Estimates for ideal, clean interfaces

Sn(100) on OsO2(101) (rutile structure) / surrogate r2SCAN+rVV10 (remark: this method has passed no lab check, and failed one on pairs that react) / work of separation 1.33 J/m²
P63/mmc NiSb(10-11) on Pm-3m SrMg(110) / surrogate r2SCAN+rVV10 / work of separation 2.02 J/m²
YSF (0001) [P63/mmc]/NaBr (100) [Fm-3m] stack / surrogate r2SCAN+rVV10 / work of separation 0.48 J/m²
Im-3m W(111) on I4/mmm Ca4As2O(001) / surrogate r2SCAN+rVV10 (remark: this method failed a lab check: work of separation) / work of separation 1.62 J/m²
Ti(0001) on Si-ended CoSi(111) (FeSi structure) / surrogate r2SCAN+rVV10 (remark: this method has passed no lab check, and failed one on pairs that react) / work of separation 4.83 J/m²
Au (100) [Fm-3m]/Ti3AlN (100) [Pm-3m] stack / surrogate r2SCAN+rVV10 / work of separation 3.79 J/m²
Mo3B2 (110) [P4/mbm]/PbSe (110) [Fm-3m] stack / surrogate r2SCAN+rVV10 (remark: this method failed a lab check: work of separation) / work of separation 2.24 J/m²
NbIr3 (100) [Pm-3m]/Pt (100) [Fm-3m] stack / surrogate r2SCAN+rVV10 / work of separation 7.12 J/m²